Values estimated by a neural network for known or invented materials

Mg$_{2}$Ni$_{3}$Y (space group P6$_{3}$/mmc)
functional: ML-r²SCAN
density: 5.35 g/cm³

PPd$_{2}$ (space group I4/mmm)
functional: ML-r²SCAN
density: 9.08 g/cm³

Na$_{3}$SiTe$_{3}$ (space group C2/c)
functional: ML-r2SCAN+rVV10
density: 3.73 g/cm³

ordered In$_{0.875}$Al$_{0.125}$As (space group P$\bar{4}$2m)
functional: ML-r²SCAN
density: 5.35 g/cm³

BF$_{2}$GaO$_{3}$Sr (space group P$\bar{6}$2c)
functional: ML-r²SCAN
density: 4.52 g/cm³

KRbS (space group P4/nmm)
functional: ML-r2SCAN+rVV10
density: 2.61 g/cm³

KLiAgPS4 (space group Amm2)
functional: ML-r²SCAN
density: 2.79 g/cm³

BiGaO$_{3}$ (space group P4mm)
functional: ML-r2SCAN+rVV10
density: 8.66 g/cm³